Machine-learning estimates, not calculations

## HfO2 (Pca21), O-site N with an adjacent O vacancy in the +1 charge state, polar orthorhombic
estimated r2SCAN results
migration barrier: 1.25 eV

## 4H-SiC (P63mc), Zn occupying one C site paired with substitutional Al on the Si site at nearest-neighbour distance
surrogate HSE06 results
defect-pair binding energy for Al_Si(-1) + Zn_C(-2) → Al_Si–Zn_C(-3): -1.5 eV